These calculated values have been blurred a little, so none is exact

N on O's site next to Zr on Al's site in α-Al2O3 (R-3c) was studied in approximate HSE06 hybrid DFT, where its transition level ε(1-/2-) measured from the VBM equals 7.81 eV.